These calculated values have been blurred a little, so none is exact.

System: diffusion of Si-site Ga via Si vacancies in 4H-SiC (No. 186, singly negative, unpaired electrons: 2); functional: approximate r2SCAN; migration barrier in the (0 0 1) plane: 5.1 eV.
Turning to the F–vacancy complex (F_O–V_O) in rock-salt MgO (remark: at or just beyond a band edge in HSE06), the approximate HSE06 (+1/0) charge transition level below the CBM amounts to about -0.18 eV.
The pairing energy (neutral pair from neutral constituents, positive if bound) that approximate HSE06 assigns to the Hf–N complex (Hf_Al–Nᵢ) in wurtzite AlN is about 3.7 eV.
System: the As–vacancy complex (As_Si–V_Si) in zinc-blende SiGe (No. 216, chemically ordered alloy) (remark: As_Si–v_Si(+1) can rearrange into a lower defect); functional: approximate r2SCAN; pairing energy (As_Si⁺¹ + V_Si⁰ ⇌ (As_Si–V_Si)⁺¹, positive if bound): about 0.07 eV.
Entry for Mg on Hf's site next to N on O's site in HfO2 (Pca21) (remark: the host may rearrange around Mg_Hf–N_O(0); Mg_Hf–N_O(-1) has rearranged away from the named sites; the host may rearrange around Mg_Hf–N_O(-1)): approximate HSE06 (0/−1) charge transition level above the VBM = about 2.1 eV.
Approximate r2SCAN predicts the ΔE_seg (deepest site) for Ca in Mo at 550 K to be about -2.0 eV.
Next is S_As at the In₀.₂₅Ga₀.₇₅As/GaAs(001) interface (2D concentration of 1.56×10¹⁴ atoms per cm²), where approximate r2SCAN puts the energy on the As site in the eighth atomic layer of GaAs relative to the main interface site at about 0.1 eV.
Modelling an interstitial chlorine impurity at the film-substrate interface of Si₀.₇₅Ge₀.₂₅ on Si(110) (2D concentration of 1.19×10¹⁴ atoms per cm²) (remark: the alloy is an ordered stand-in) with approximate r2SCAN, one finds that the dopant energy at the interface relative to that in bulk Si₀.₇₅Ge₀.₂₅ is about -0.01 eV.
